A fitted model's guesses for possibly hypothetical materials (not calculations).

Fm3̄m Ar(111) grown on P2₁3 RuGe(100) / ML-r²SCAN+rVV10 with HSE06 band edges / VBM of Ar relative to RuGe -6.3 eV
Fm3̄m PbSe(110) grown on Fm3̄m SrO(100) / ML-r²SCAN+rVV10 with HSE06 band edges / VBM of PbSe relative to SrO 1.6 eV
Pnma Sb₂Se₃(100) grown on I4̄2d CuInSe₂(101) / ML-r²SCAN+rVV10 with HSE06 band edges / VBM of Sb₂Se₃ relative to CuInSe₂ -0.5 eV
Pnna BiTaO₄(110) grown on P3̄c1 Mg₄Nb₂O₉(0001) / ML-r²SCAN+rVV10 with HSE06 band edges / VBM of BiTaO₄ relative to Mg₄Nb₂O₉ 0.0 eV
Ama2 Sr₂GeSe₄(010) grown on I4₁/amd ThSiO₄(100) / ML-r²SCAN+rVV10 with HSE06 band edges / VBM of Sr₂GeSe₄ relative to ThSiO₄ 2.8 eV
Fm3̄m MgO(100) grown on Cmcm CaSO₄(010) / ML-r²SCAN+rVV10 with HSE06 band edges / VBM of MgO relative to CaSO₄ 2.3 eV
R3m InGaZnO₄(112̄0) grown on F4̄3m ZnS(110) / ML-r²SCAN+rVV10 with HSE06 band edges / VBM of InGaZnO₄ relative to ZnS -1.2 eV
Fm-3m NiO(100) on Pnma BaH2(100) / ML-r²SCAN+rVV10 with HSE06 band edges / VBM of NiO relative to BaH₂ 0.3 eV
I4₁/amd HfSiO₄(100) grown on Fm3̄m CaF₂(111) / ML-r²SCAN+rVV10 with HSE06 band edges / VBM of HfSiO₄ relative to CaF₂ 1.5 eV
P4/nmm BiOF(001) grown on Fm3̄m AgCl(100), fit 4 / ML-r²SCAN+rVV10 with HSE06 band edges / VBM of BiOF relative to AgCl -1.8 eV
I4mm BaSrTi₂O₆(100) [perovskite (110)] grown on I4₁/a BaWO₄(001) / ML-r²SCAN+rVV10 with HSE06 band edges / VBM of BaSrTi₂O₆ relative to BaWO₄ 1.4 eV
Fm-3m SrF2(111) on R-3c Al2O3(01-12) / ML-r²SCAN+rVV10 with HSE06 band edges / VBM of SrF₂ relative to Al₂O₃ -2.6 eV
Cmce Bi₂TeO₆(010) grown on P6₃/mmc WS₂(0001) / ML-r²SCAN+rVV10 with HSE06 band edges / VBM of Bi₂TeO₆ relative to WS₂ -2.1 eV
P2₁ Te₂O₅(001) grown on P2₁/m Zn₃Mo₂O₉(001) / ML-r²SCAN+rVV10 with HSE06 band edges / VBM of Te₂O₅ relative to Zn₃Mo₂O₉ -0.8 eV
P213 RuGe(100) on R-3c IrF3(01-12) / ML-r²SCAN+rVV10 with HSE06 band edges / VBM of RuGe relative to IrF₃ 0.7 eV
Fm3̄m Na₂Se(111) grown on R3̄m RbErS₂(0001) / ML-r²SCAN+rVV10 with HSE06 band edges (remark: 4f levels left out) / VBM of Na₂Se relative to RbErS₂ -0.1 eV
P6₃mc ZnO(101̄0) grown on R3̄c CaCO₃(101̄4) / ML-r²SCAN+rVV10 with HSE06 band edges / VBM of ZnO relative to CaCO₃ 0.8 eV
F-43m VFeSb(110) on I-42d CuGaS2(110) / ML-r²SCAN+rVV10 with HSE06 band edges / VBM of VFeSb relative to CuGaS₂ 0.5 eV
P-4m2 AlGaAs2(001) [zincblende (100)] on F-43m BN(100) / ML-r²SCAN+rVV10 with HSE06 band edges / VBM of AlGaAs₂ relative to BN 1.4 eV
Fm3̄m ThO₂(111) grown on F4̄3m GaN(110) / ML-r²SCAN+rVV10 with HSE06 band edges / VBM of ThO₂ relative to GaN -1.4 eV
F-43m BAs(111)A on P41212 TeO2(100) / ML-r²SCAN+rVV10 with HSE06 band edges / VBM of BAs relative to TeO₂ 2.1 eV
P6₃/m Si₃N₄(101̄0) grown on P4/nmm TmOI(001) / ML-r²SCAN+rVV10 with HSE06 band edges (remark: 4f levels left out) / VBM of Si₃N₄ relative to TmOI 0.0 eV
Immm K2PtS2(013) on I23 Bi12GeO20(100) / ML-r²SCAN+rVV10 with HSE06 band edges / VBM of K₂PtS₂ relative to Bi₁₂GeO₂₀ 1.6 eV
Fm3̄m KBr(100) grown on Pnma SrZrO₃(001), fit 3 / ML-r²SCAN+rVV10 with HSE06 band edges / VBM of KBr relative to SrZrO₃ -0.4 eV